Machine-learning estimates, not calculations

compound & symmetry & case & theory & migration barrier [eV] \\
\hline
BN & F-43m & Y migration by the vacancy mechanism, zinc-blende, on B's site, paired with a vacancy of B, charge -3 & ML-predicted r2SCAN & 3.77 \\